Surrogate-model predictions

At the ML-estimated r2SCAN+rVV10 level, the interface between CuAu (101) and Sr-terminated orthorhombic perovskite-type SrSnO3 (010) (remark: this method failed a lab check: a work of adhesion's change between two substrates) shows a work of separation (WoS) of 0.84 J m-2.